Estimates for ideal, clean interfaces

Sr (001)/BeO (10−10) interface | ML-predicted r2SCAN+rVV10 (remark: this method failed a lab check: a work of adhesion's change between two substrates) | work of separation: 0.61 J/m^2
YNbO4 (010) on a Te (10-10) substrate | ML-predicted r2SCAN+rVV10 | work of separation: 0.23 J/m^2
KI (110) on a LaOBr (001) substrate | ML-predicted r2SCAN+rVV10 | work of separation: 0.19 J/m^2
TaO2 (110) on a HfSi2 (001) substrate | ML-predicted r2SCAN+rVV10 | work of separation: 1.74 J/m^2
LaGa2 (0001) on a Bi2Ir2O7 (111) substrate | ML-predicted r2SCAN+rVV10 | work of separation: 4.25 J/m^2
Pt3Ge2 (101) on a La3TaO7 (110) substrate | ML-predicted r2SCAN+rVV10 (remark: this method failed a lab check: work of separation) | work of separation: 1.25 J/m^2
monoclinic MoO2 (010) on a VN (100) substrate | ML-predicted r2SCAN+rVV10 | work of separation: 1.34 J/m^2
ZrRu (100) on a W5Si3 (100) substrate | ML-predicted r2SCAN+rVV10 | work of separation: 3.69 J/m^2
CdSnAs2 (101) on an InGaO3 (10-10) substrate | ML-predicted r2SCAN+rVV10 | work of separation: 0.54 J/m^2
Ta2C (0001) on a Mo2C (010) substrate | ML-predicted r2SCAN+rVV10 | work of separation: 5.34 J/m^2
K2Te (110) on a CuGaS2 (101) substrate | ML-predicted r2SCAN+rVV10 | work of separation: 0.69 J/m^2
W5Si3 (110) on a ZnAl2S4 (100) substrate | ML-predicted r2SCAN+rVV10 (remark: this method failed a lab check: work of separation) | work of separation: 2.24 J/m^2
monoclinic Ga2O3 (100) on an AlInP2 (100) [zincblende (110)] substrate | ML-predicted r2SCAN+rVV10 | work of separation: 0.81 J/m^2
RuO2 (110) on a Sr (0001) substrate | ML-predicted r2SCAN+rVV10 | work of separation: 3.44 J/m^2
HoMg (100) on a Li (110) substrate | ML-predicted r2SCAN+rVV10 | work of separation: 1.38 J/m^2
ZrC (100) on a Cr2AlC (0001) substrate | ML-predicted r2SCAN+rVV10 | work of separation: 3.75 J/m^2